Estimates for ideal, clean interfaces

formula  method  remark  W_sep [J/m^2]
FeCo(110) on Ag2BaGeS4(110)  ML-r2SCAN+rVV10  this method failed a lab check: work of separation  1.7
RhSi(110) on YCuS2(001)  ML-r2SCAN+rVV10  this method failed a lab check: work of separation  0.71
Na(110) on top of TiSi-terminated Ti5Si3(10−11)  ML-r2SCAN+rVV10  this method has passed no lab check, and failed one on pairs that react  1.18
ZnTe(100) on LiRhO2(10-14)  ML-r2SCAN+rVV10  -  1.15
VH2(111) on LaYO3(110)  ML-r2SCAN+rVV10  this method failed a lab check: work of separation  1.21
RbLaSe2(10-14) on Rb2HgO2(001)  ML-r2SCAN+rVV10  -  0.2
I4/mmm Ca4P2O(001) on R-3m Bi2Te2Se(0001)  ML-r2SCAN+rVV10  -  0.46
I4/mmm NbPd3(001) on P-6m2 ZrTe(11-20)  ML-r2SCAN+rVV10  -  2.61
NiAl(110) on Zr3AlN(001)  ML-r2SCAN+rVV10  -  3.12
RbSmSe2(10-11) on LiBr(100)  ML-r2SCAN+rVV10  -  0.22
CoAl(100) on cubic ZnS(110)  ML-r2SCAN+rVV10  this method failed a lab check: work of separation  2.78
CaF2(111) on BeS(111)B  ML-r2SCAN+rVV10  -  1.02
P-3m1 Sb2Te(0001) on Fm-3m VH2(110)  ML-r2SCAN+rVV10  -  0.87
KDyS2(0001) on Ag2BaSnSe4(010)  ML-r2SCAN+rVV10  -  0.33
Fddd Sc2S3(001) on Immm CsS(101)  ML-r2SCAN+rVV10  -  0.87
AuSn4(001) on RhTe(10-10)  ML-r2SCAN+rVV10  -  1.27
Pnma Cr3C2(001) on P4/mmm FeNi(100)  ML-r2SCAN+rVV10  -  4.87
ScAl3(110) on BaAg5(0001)  ML-r2SCAN+rVV10  -  1.97
Pnma Cr3C(011) on Pm-3m NdHg(110)  ML-r2SCAN+rVV10  -  3.19
ZnO(10-10) on Cu3PSe4(110)  ML-r2SCAN+rVV10  -  0.67
Pnma ZrGe(010) on Im-3m V(110)  ML-r2SCAN+rVV10  -  3.7
Ru4Si3(001) on Au2O3(010)  ML-r2SCAN+rVV10  this method failed a lab check: work of separation  3.74
Pm-3m NbO(100) on P63mc KSnAs(10-10)  ML-r2SCAN+rVV10  this method failed a lab check: work of separation  1.95
IrO2(100) on BP(110)  ML-r2SCAN+rVV10  this method failed a lab check: work of separation  5.66
CaZrO3(100) on MgSe(100)  ML-r2SCAN+rVV10  -  0.81
rhombohedral Ga2O3(0001) on Si2N2O(010)  ML-r2SCAN+rVV10  -  2.55
SmRh(111) on TiRu(110)  ML-r2SCAN+rVV10  -  3.65
Au(100) on CaCl2(010)  ML-r2SCAN+rVV10  this method failed a lab check: work of separation  0.45
Cu(111) on top of MoSi2(110)  ML-r2SCAN+rVV10  this method has passed no lab check, and failed one on pairs that react  3.29
NiGe(101) on Ni3N(0001)  ML-r2SCAN+rVV10  -  3.87
NbO(110) on PrMg2(100)  ML-r2SCAN+rVV10  -  2.5
TiAlN2(001) [rock salt (100)] on As2Te3(100)  ML-r2SCAN+rVV10  this method failed a lab check: work of separation  0.84